Estimates from a network trained on simulations for real and hypothetical materials (not calculations)

Formula; Symmetry; System; Method; E_surf [J/m^2]
SrVZrS4; Imma; (211) surface; ML-DFT-r2SCAN; 0.56
(100)-oriented orthorhombic Ni12AgIr2Pd6Pt3 surface; Fmm2, #42; -; ML-DFT-r2SCAN; 1.88